compound, symmetry, case, functional, remark, result
AlN/In₀.₁₂₅Al₀.₄₃₇₅Ga₀.₄₃₇₅N heterojunction grown on Al₀.₁₈₇₅Ga₀.₈₁₂₅N(101̄0), -, -, ML-HSE06+SOC, this method failed a lab check, electron barrier from the first layer into the second layer -1.14 eV
WSi2 on Ga2AsP(110), -, -, ML-r²SCAN, -, interfacial energy σ 1.88 J/m2
In₃TiZr₂, "Cmmm, orthorhombic", -, ML-r²SCAN, -, estimated bandgap 0.00 eV
CaO₅Ti₂, "Pbam, orthorhombic", "N substituting for O (N_O), growth conditions most conducive to defect formation", ML-r2SCAN with HSE06 band edges, further charges may be stable, defect formation energy with E_F halfway between the VBM and CBM 2.08 eV
Ba₇O₂P₃, "Cmmm, orthorhombic", -, ML-r²SCAN, -, formation energy from the elements -1.68 eV/atom
CuBe3O4, Pmn21, -, ML-r2SCAN+rVV10, -, estimated bandgap 0.87 eV
Ba2Ir2PSi3, Cm, -, ML-r²SCAN, -, shear modulus μ 43.6 GPa
CaSnO3/Ba0.5Sr0.5HfO3 on BaSn0.5Ti0.5O3(001), -, -, an ML model of a dielectric-dependent hybrid+SOC, this method failed a lab check, electron barrier from the first layer into the second layer 1.68 eV
MnIr2, C2/m, (20-1) surface, ML-r²SCAN, -, surface energy 2.24 J/m2
Th2ScP2ON, R3m, -, ML-r²SCAN, -, average linear thermal expansion coefficient at 300 K 7.9 ×10⁻⁶ K⁻¹
CaCs₂O₁₂P₄, "P4/nbm, tetragonal", -, ML-r²SCAN, without LO-TO splitting, ω_max(Γ) 1269 cm^-1
FO₆Se₃Tl, "R3̄, rhombohedral", -, ML-r²SCAN, -, ε(0) 13.7
MgO₁₄PbTa₃Tb₃, "R3̄m, rhombohedral", -, ML-HSE, 4f levels left out, estimated bandgap 4.39 eV
Hf2ZrV6O21, P21, -, ML-r²SCAN, -, ε(0) 13.2
Y3WO6, P21/m, (20-1) surface, ML-r2SCAN+U, -, surface energy 1.26 J/m2
YSi/AlGaN₂(0001) contact, -, -, ML-r2SCAN with HSE06 band edges, this method failed a lab check, n-type SBH 0.84 eV
O₂Ti, "Pbcn, orthorhombic", Nb substituting for Ti (Nb_Ti), ML-HSE, further charges may be stable, E(+1/0) - E_VBM 3.74 eV
Au₃GeTe₄, "P4̄3m, cubic", -, ML-r2SCAN+rVV10, -, formation energy from the elements 0.02 eV/atom
V3Sb on 3C-SiC(110), -, -, ML-r²SCAN, -, interfacial energy σ 2.12 J/m2
a-WSiAlOx (W:Si:Al = 70:17:13), -, -, ML-r2SCAN+rVV10, a learned potential made the glass, formation energy relative to the pure elements -2.41 eV/atom
Ga₀.₇₅In₀.₂₅As/ZnSe₀.₁₂₅S₀.₈₇₅ heterojunction grown on GaP₀.₆₂₅Sb₀.₃₇₅(001), -, -, ML-HSE06+SOC, this method failed a lab check, hole barrier from the first layer into the second layer 1.22 eV
MnO₆SnY₂(111) surface, "Fm3̄m, cubic", from the bulk band edges, ML-r2SCAN+U, -, VBM depth below vacuum 3.84 eV
"a-Si-Mg-O-N (cation ratio Si:Mg = 85:15, N/(N+O) = 0.37)", -, -, ML-r²SCAN, a learned potential made the glass, energy of formation (E_form) -2.14 eV/atom
AgF₆Nb, "P1̄, triclinic", -, ML-HSE, -, estimated bandgap 4.44 eV